Estimates, from a fitted model

Table. ML-estimated electronic dielectric constant.
NAs | 6.9
SnGa4S8 | 5.4
Zn3B7ClS13 | 5.1
Zn25Sr6O27 | 3.79
FeSrAsO | 10.3
KC3 | 2.81
CrAs2F12 | 1.99
Ba2TaN3 (Cmce) | 5.6
MnBi0.1Sb1.9Te4 | 30.2
Sr3LuGaP2O11 | 3.00
Ta0.8Nb0.2RbO3 | 4.23
CoRbH3 | 3.91
NaYSiSe4 | 5.5
V4ZnWO14 | 4.40
LaScO2.4S0.6 (Pnma) | 4.91
GdCsO2 | 3.80
Ni0.2Cu0.8O | 6.5
Al0.87In0.13N | 4.40
Sr2BaCl2O2 | 3.22
BiInTe2 | 29.7
Al0.41In0.05Ga0.54N0.26As0.74 | 8.9
BaZr0.7Ge0.3O3 | 4.30
RuK2O3 | 4.43
NbHoGd2SeO6 | 5.3
Ge2Bi2Te4Se | 32.5
Zr0.92Ti0.08S3 (P21/m) | 7.0
Hf0.62Y0.38O1.9 | 4.19
CaBa2O4 | 3.76
CoTiS3 | 17.7